Estimates for ideal, clean interfaces

With ML-r2SCAN+rVV10, we obtain for BaMoO₄(101) with an YH₂(110) overlayer (remark: this method failed a lab check: work of separation) a work of separation of 1.26 J m⁻².
Calculations on AlB₂(0001) with a TiB(101) overlayer with ML-r2SCAN+rVV10 yield a work of separation of 5.45 J m⁻².
With ML-r2SCAN+rVV10, we obtain for Fm-3m Co2MnSi(111) on P63/mmc C(0001) a work of separation of 1.04 J m⁻².
With ML-r2SCAN+rVV10, we obtain for I4/m Zr5Te4(100) on Pm-3m TiIr3(110) a work of separation of 3.69 J m⁻².
With ML-r2SCAN+rVV10, we obtain for PbSe(110) with an AgGaSe₂(101) overlayer a work of separation of 0.5 J m⁻².
With ML-r2SCAN+rVV10, we obtain for AgCl(100) with a Rb₂HgO₂(001) overlayer a work of separation of 0.34 J m⁻².
Calculations on Ta₂B(101) with a MgAg(110) overlayer with ML-r2SCAN+rVV10 yield a work of separation of 2.77 J m⁻².
Calculations on Be(0001) deposited on rock salt-type CaO(001) with ML-r2SCAN+rVV10 (remark: this method failed a lab check: a work of adhesion's change between two substrates) yield a work of separation of 0.68 J m⁻².
With ML-r2SCAN+rVV10, we obtain for Fm-3m Yb(111) on Cmcm Nb2B3(111) a work of separation of 2.64 J m⁻².
With ML-r2SCAN+rVV10, we obtain for Rb₂TeCl₆(100) with a SrCO₃(101) overlayer a work of separation of 0.26 J m⁻².
Calculations on Sm₂O₂S(011̄1) with a Pr₂O₂S(011̄1) overlayer with ML-r2SCAN+rVV10 yield a work of separation of 1.69 J m⁻².
Calculations on B(112̄0) with a SmRh(110) overlayer with ML-r2SCAN+rVV10 (remark: this method failed a lab check: work of separation) yield a work of separation of 3.63 J m⁻².
With ML-r2SCAN+rVV10, we obtain for LaScO₃(001) with a NaInSe₂(112̄0) overlayer a work of separation of 1.4 J m⁻².
Calculations on TbHg(111) with a LaPd₃(111) overlayer with ML-r2SCAN+rVV10 yield a work of separation of 2.42 J m⁻².
With ML-r2SCAN+rVV10, we obtain for Fm-3m LaSb(100) on C2/c SrGa4O7(001) (remark: this method failed a lab check: work of separation) a work of separation of 1.11 J m⁻².
Calculations on MgI₂(0001) with a Dy₂O₂Te(101) overlayer with ML-r2SCAN+rVV10 yield a work of separation of 0.27 J m⁻².
Calculations on SiTe₂(0001) with a HfTe₂(0001) overlayer with ML-r2SCAN+rVV10 yield a work of separation of 0.36 J m⁻².
Calculations on PmPo(100) with a CuAu(101) overlayer with ML-r2SCAN+rVV10 yield a work of separation of 1.85 J m⁻².
Calculations on Pd₇Se₄(010) with a ZrTe₂(0001) overlayer with ML-r2SCAN+rVV10 yield a work of separation of 1 J m⁻².
Calculations on Rb₂PtS₂(011) with a HfH₂(101) overlayer with ML-r2SCAN+rVV10 (remark: this method failed a lab check: work of separation) yield a work of separation of 0.45 J m⁻².
Calculations on P21/m PbTi3O7(001) on P3121 BaZnO2(10-10) with ML-r2SCAN+rVV10 yield a work of separation of 1.79 J m⁻².
Calculations on Cmcm ZrSi(010) on P63/mmc SrCuAs(10-10) with ML-r2SCAN+rVV10 (remark: this method failed a lab check: work of separation) yield a work of separation of 1.35 J m⁻².
Calculations on Sn(110) with an Y₂BiO₂(101) overlayer with ML-r2SCAN+rVV10 yield a work of separation of 1 J m⁻².
With ML-r2SCAN+rVV10, we obtain for P4/nmm InBi(102) on Fd-3m NdPt2(111) a work of separation of 2.09 J m⁻².